Machine-learning estimates, not calculations

ML-estimated r2SCAN+rVV10 gives a film of Ni (001) on LaOCl (001) (remark: this method failed a lab check: a work of adhesion's change between two substrates) a work of separation W_sep of 0.77 J/m². ML-estimated r2SCAN+rVV10 predicts that P6/mmm YCu5(11-21) on Fm-3m Mg2Sn(111) (remark: this method failed a lab check: work of separation) has a work of separation W_sep of 1.74 J/m².